ML estimates for materials that may not exist:

[ML-r2SCAN+rVV10] C10H20I8S4 in P-1: effective mass of holes = 2.80 m₀
[ML-r2SCAN meta-GGA] Zr2Si in P-62m, neutral Zr vacancy (V(Zr)), Zr-rich: formation enthalpy = 3.46 eV
[ML-r2SCAN+rVV10 with HSE06 band edges] interface between Rh(111) and Cu2O(111): E_c − E_F at the interface = 1.09 eV
[ML-r2SCAN+rVV10] P-4m2 Ga2AsP(112) [zincblende (110)] on Ia-3 Gd2O3(110) (remark: this method failed a lab check): interfacial work of separation = 1.52 J/m^2